Surrogate-model predictions

film of hexagonal Ta₃AlC₂(0001) on cubic CdTe(100)
functional: ML-estimated r²SCAN+rVV10
remark: this method failed a lab check: work of separation
work of separation: 2.09 J/m²

film of α-V₃S(100) on orthorhombic RuGa₂(010)
functional: ML-estimated r²SCAN+rVV10
remark: this method failed a lab check: work of separation
work of separation: 3.12 J/m²

film of hexagonal Co(10-11) on rhombohedral MgCN₂(11-20)
functional: ML-estimated r²SCAN+rVV10
remark: this method failed a lab check: work of separation
work of separation: 0.98 J/m²

R-3m Ti5Al2C3(0001) on R-3m MgB9N(0001)
functional: ML-estimated r²SCAN+rVV10
remark: this method failed a lab check: work of separation
work of separation: 3.52 J/m²

film of cubic ScAl₃(100) on pyrite-type CuS₂(100)
functional: ML-estimated r²SCAN+rVV10
work of separation: 3.11 J/m²

film of tetragonal W₅Si₃(110) on rutile IrO₂(101)
functional: ML-estimated r²SCAN+rVV10
work of separation: 3.92 J/m²

Fm-3m Ni(110) on I4/mmm NbGa3(101)
functional: ML-estimated r²SCAN+rVV10
work of separation: 4.3 J/m²

P63/mmc Hf(10-11) on P63/mmc Tm(0001)
functional: ML-estimated r²SCAN+rVV10
work of separation: 2.98 J/m²

Pm-3m CoAl(100) on I-42d MgGeAs2(110)
functional: ML-estimated r²SCAN+rVV10
remark: this method failed a lab check: work of separation
work of separation: 3.83 J/m²

Ba(110)/rhenium diboride-structured ReB₂(10−10) stack
functional: ML-estimated r²SCAN+rVV10
remark: this method has passed no lab check, and failed one on pairs that react
work of separation: 2.5 J/m²

film of hexagonal Tc(0001) on hexagonal Pr(0001)
functional: ML-estimated r²SCAN+rVV10
work of separation: 3.31 J/m²

film of hexagonal Ru(0001) on cubic V₃Sb(100)
functional: ML-estimated r²SCAN+rVV10
work of separation: 4.56 J/m²